# ML estimates for possibly hypothetical materials

According to ML-r²SCAN+rVV10 with HSE06 band edges, Cu(111) on quartz-structured SiO2(0001) has an electron barrier of 2.65 eV.
At the ML-r²SCAN+rVV10 with HSE06 band edges level, Sn(100) on YOF(0001) shows an electron barrier of 3.10 eV.